Estimates, from a fitted model

Columns: ML-estimated band gap E_g [eV]; ML-estimated thermal conductivity λ [W/m·K]
Cu3NbSe0.5S3.5 = 2.46 2.84
Cu1.92O0.99Tl0.009N0.081 (Pn-3m, #224) = 2.39 3.62
TaCd2N3 = 1.94 4.96
Zn12C17(B4O29)2 = 5.82 2.36
CuInCa0.36Se1.64 (I-42d) = 1.10 1.21
EuCdPbSe4 = 1.26 0.80
Ga1.88Mg0.12O3 = 5.09 8.2
Br18Ce2Na8O53 = 3.38 1.40
AsBr0.92Hg3I0.08Se4 = 2.15 0.343
Ga1.5Rh0.5O3 = 2.93 6.2
FeGa2.83Al0.17 = 0.40 4.46
NaInS0.8Se1.2 (R-3m, #166) = 2.51 1.46
Ag2In2SiS6 = 2.41 0.72
FeAs1.8Se0.2 = 0.13 5.6
Na4CaCu4Si2S8 = 2.69 0.91
RuSeCl = 1.02 4.90
K1.4Rb0.6O = 2.84 1.65
H24Li3O26V5 = 3.56 1.50
Rb2ZrCl4Br1.8I0.2 = 3.44 0.60
RbV3Co3O11 = 1.63 2.37
Li2Ga2SnS6 = 3.13 2.45
Na0.95In0.8Si0.05Se2 = 2.60 0.94
GePdSe (Pca2_1, #29) = 0.63 3.78
AlN0.95As0.05 = 5.25 36.2
Sr3GeBi2Se8 = 0.93 0.437
Cs2GaAgCl6 = 3.95 0.496
Ba3F3LaS3 = 3.25 1.44
Li6Ga5B3Sb2O20 = 4.48 2.68
CeB5NO11 (P21/c) = 3.90 3.75
In2SiSe = 1.09 4.38
YCuSe2 = 1.84 1.47
SmBi3Rh4O12 = 1.14 2.51